# Predictions of a model fitted to DFT

* K2BaAu4 [R-3m]: ML-r²SCAN shear elastic modulus 6 GPa
* interface of In<sub>x</sub>Al<sub>1−x</sub>P (x = 0.3125) with In<sub>0.375</sub>Al<sub>0.5</sub>Ga<sub>0.125</sub>As, pseudomorphic on GaAs(001): ML-HSE06 with spin–orbit coupling (remark: this method failed a lab check) VBM of In<sub>0.3125</sub>Al<sub>0.6875</sub>P relative to In<sub>0.375</sub>Al<sub>0.5</sub>Ga<sub>0.125</sub>As -0.7 eV
* brownmillerite Ba<sub>2</sub>In<sub>2</sub>O<sub>5</sub>, H interstitial, Δμ at the growth limit of lowest defect ΔH<sub>f</sub>: ML-r2SCAN with HSE06 band edges (remark: further charges may be stable) defect formation energy at mid-gap 0.2 eV
* LiBiSe<sub>2</sub> [P3m1]: ML-r2SCAN+rVV10 electron effective mass m* 0.27 m₀
* Ge [I41/amd], dilute Pd solute: ML-r²SCAN E<sub>sol</sub> relative to the pure solute element -0.2 eV
* Cs<sub>2</sub>NdTbTe<sub>4</sub>(001) surface [P2/c]: ML-r²SCAN (remark: 4f levels left out) ionization potential (IP) 2.0 eV
* bilayer of ZrGeTe<sub>4</sub>: ML-r2SCAN+rVV10 (remark: this method failed a lab check) work of separation 0.35 J/m^2
* Pnma BaCu2S2(100) on P21/c Ba2TiO4(10-1): ML-r2SCAN+rVV10 with HSE06 band edges VBM of BaCu<sub>2</sub>S<sub>2</sub> relative to Ba<sub>2</sub>TiO<sub>4</sub> 2.7 eV
* La<sub>5</sub>Pd<sub>2</sub>Ge [I4/mcm]: ML-r²SCAN bulk modulus K 52 GPa
* Cu<sub>8</sub>Au [Immm]: ML-r²SCAN shear elastic modulus 51 GPa
* KCuP<sub>2</sub>S<sub>6</sub>(001) surface [I4/mcm], from the bulk band edges: ML-HSE06 ionization potential (IP) 5.9 eV
* Sr<sub>2</sub>Au<sub>6</sub>Al [Fm-3m]: ML-r²SCAN estimated band gap E<sub>g</sub> 0.0 eV
* AuIn<sub>2</sub>(111)/1L phosphorene contact: ML-r2SCAN+rVV10 unrelaxed work of separation W<sub>sep</sub> 0.6 J/m^2
* ErCu4Rh [F-43m]: ML-r²SCAN shear elastic modulus 59 GPa
* Zr<sub>5</sub>OsIr<sub>2</sub>(100) surface [Amm2]: ML-r²SCAN E<sub>vac</sub> − E<sub>F</sub> 3.7 eV
* AlN [P63mc], Cr on Al's site: ML-r2SCAN with HSE06 band edges (remark: further charges may be stable) (0/-) defect level above the top of the valence band 3.9 eV